Output of a DFT surrogate for known or invented materials (not calculations)

ML-r2SCAN+rVV10 with HSE06 band edges run on Be2ZnTe3 (space group Cc), Zn vacancy, in the growth that favours it most (remark: further charges may be stable) finished: midgap formation energy = 0.13 eV
ML-r2SCAN+rVV10 run on Gd2BiO2(001)/BaPd(010) (remark: this method failed a lab check) finished: W_sep = 1.42 J/m^2
ML-DFT-r2SCAN run on KGaSi3O8 (space group C2/c), at 300 K finished: isotopically pure lattice thermal conductivity = 1.82 W m-1 K-1
ML-HSE06 + spin-orbit coupling run on interface of AlPSb (Sb fraction 0.5) with InAlAs (In fraction 0.375) on In0.75Al0.25As(001) (remark: this method failed a lab check) finished: valence-band offset (AlP0.5Sb0.5 minus In0.375Al0.625As) = 0.16 eV
ML-r2SCAN with HSE06 band edges run on SrSiN2 (space group Pbca), Ga at the Sr position (remark: further charges may be stable) finished: (+1/0) donor level above the valence band = 1.77 eV
ML-DFT-r2SCAN run on Zr6CON2 (space group R3) finished: bulk modulus K = 192 GPa
ML-r2SCAN+rVV10 run on Co2MnSi(110)/AlAs(110) (remark: this method failed a lab check) finished: W_sep = 2.16 J/m^2
ML-DFT-r2SCAN run on a-(HfO2)0.55(ZnO)0.45 (remark: a learned potential made the glass) finished: zero-frequency dielectric constant = 17.4
ML-DFT-HSE06 run on ReC2O2I2 (space group Cc) finished: heat of formation = -0.55 eV atom⁻¹
ML-DFT-HSE06 run on FeZnBGe (space group P42nm) finished: estimated band gap Eg = 0.00 eV
ML-DFT-r2SCAN run on CuIn2GeO6 (space group P1) finished: effective mass of a hole (m*h) = 6.9 mₑ
ML-DFT-r2SCAN run on Sc2GeS4 (space group P-1) finished: electronic dielectric permittivity εel (r2SCAN meta-GGA) = 9.0